Rough figures, taken from calculations and perturbed at random.

Going by approximate DFT-HSE06, the double donor level (2+/+) above Ev for V_Hf–F_O in baddeleyite-type HfO2 (remark: the host may rearrange around F_O–v_Hf(+2); a lower state of F_O–v_Hf(+2) may be missing; the host may rearrange around F_O–v_Hf(+1)) should be 0.5 eV.
Approximate DFT-r2SCAN predicts the metastable transition level (4+/3+) above Ev for La_Zr–C_O in monoclinic ZrO2 to be 1.22 eV.
This section concerns migration of the C interstitial in zinc-blende AlAs (q=0, unpaired electrons: 2) (remark: The search reached its limit of time before it had tried every likely hop, so a lower path is likelier than usual; If the spin changes on the way, to 0 unpaired electrons, the barrier in r2SCAN could be as low as 0.93 eV; If the spin changes on the way, to 0 unpaired electrons, the barrier in HSE06 could be as low as 0.80 eV), whose E_mig for 3D diffusion in approximate DFT-HSE06 is about 1.2 eV.
Approximate r2SCAN+rVV10 with HSE06 band edges puts the ΔEv (SnS2 relative to ZrSeS) for monolayer ZrSeS stacked on monolayer SnS2 (remark: this method failed a lab check: barrier for holes) at -0.26 eV.
Note on Ca2ZnN2(110) on a BiO2(001) substrate: ΔEv (Ca2ZnN2 relative to BiO2) with approximate r2SCAN+rVV10 with HSE06 band edges is 1.9 eV.
Next is the Ca–vacancy pair moving on the Cd sublattice in zinc-blende CdTe (q=-2), where approximate DFT-HSE06 puts the highest transition-state energy among solute hops at 0.3 eV.
System: Zn_Ga–Li_Ga in monoclinic Ga2O3; functional: approximate DFT-HSE06; triple acceptor level (2-/3-) below Ec: about 1.92 eV.
Estimated ΔΦBn for Sb_Si at the a-Pt0.50Si0.50/Si contact (plane 1, site 1, 4 Si neighbours, sample 1) (approximate r2SCAN (VASP, relaxed)): -0.44 eV.
Going by approximate DFT-HSE06, the donor level (+/0) above Ev for F on O's site next to a vacancy of Mg in MgO (Fm-3m) should be about 0.7 eV.
Q: What is the approximate DFT-HSE06 E_bind for neutral defects (> 0 is attractive) for Mg_Zr–Ca_Zr in monoclinic ZrO2 (remark: the host may rearrange around Ca_Zr–Mg_Zr(0); the host may rearrange around Ca_Zr(0))? A: about 1.23 eV.
Method: approximate DFT-r2SCAN; property: E(solute at interface) − E(solute in bulk InP); structure: Sb in place of As or P at the interface of In0.5Ga0.5As on InP(001) (1.43×10¹⁴ per cm²); value: about -0.02 eV.
